Predictions of a model fitted to DFT for known or invented materials (not calculations)

crystal & symmetry & case & theory & remark & result \\
\hline
RaZr2F10 & C2/c & - & ML-r²SCAN & - & shear modulus G 21.3 GPa \\
Zn17Zr17TaN36 & Cm & - & ML-r²SCAN & - & estimated Eg 0.00 eV \\
Ag2Cu3O4 & C2/m & neutral O vacancy, O-rich & ML-r2SCAN+U & - & energy of formation 1.80 eV \\
titanium tetrafluoride & C2/c, monoclinic & (311̄) face & ML-r²SCAN & - & ionization potential (IP) 10.27 eV \\
intermetallic CrRh₈Pt₂ & C2/m, monoclinic & - & ML-r²SCAN & - & formation energy -0.06 eV per atom \\
Ba₇Cl₂F₁₂ & P6̄, hexagonal & - & ML-r2SCAN, quasi-harmonic to first order & - & average linear CTE at 300 K (r2SCAN) 22.0 10⁻⁶/K \\
Fr₂CsLa₂PrZn₃S₉ & P1̄, triclinic & - & ML-HSE & 4f levels left out & estimated Eg 3.31 eV \\
strontium yttrium fluoride (SrY₂F₈) & C2, monoclinic & - & ML-r2SCAN+rVV10 & - & CBM effective mass 1.03 mₑ \\